ML-r²SCAN+rVV10 gives K5P3O10 (C2/c) a hole mass of 18 m_e.
ML-r²SCAN and r²SCAN+rVV10 predicts that Mg7TeBr12 (R-3) has a static dielectric constant of 7.
ML-r²SCAN+rVV10 gives Ac3Te(041) (Cmcm) a work function of 2.9 eV.
ML-r²SCAN with HSE06 band edges predicts that Li at the Ca position in Ca2ZrO4 (Pbam) (at the allowed chemical potentials that minimize its formation energy) (remark: further charges may be stable) has a formation energy with Fermi level in mid gap of 0.2 eV.